* FeTa₄W(01-11) surface (P-3m1, No. 164): ML-RPBE adsorption energy of OH by RPBE -1.63 eV
* AuMg₂Zr(110) surface (Cmcm, No. 63): ML-r2SCAN adsorption energy of N by r2SCAN -1.73 eV
* Ni6ZnGa8 (Pm-3m), (100) surface: ML-RPBE adsorption energy of H by RPBE -0.06 eV
* CsRb2LiO2 (Pnnm), (501) surface: an ML model of the study of adsorption in HSE06 (starting from r2SCAN's structures) adsorption energy of H by HSE06 -0.52 eV